{"compound": "SnMo₃", "space_group": "Pm3̄n", "method": "ML-r²SCAN", "average linear thermal expansivity at room temperature [10⁻⁶/K]": 6.6}
{"compound": "ScNb5C6", "space_group": "P4/mmm", "method": "ML-r2SCAN, quasi-harmonic to first order", "average linear CTE at room temperature (r2SCAN) [10⁻⁶/K]": 6.8}